C6H10N18O2 [P-1] | ML-r2SCAN+rVV10 | average electron effective mass 8.7 m0
Na4PbGe2S6 [C2] | ML-DFT (r2SCAN) | average electron effective mass 0.67 m0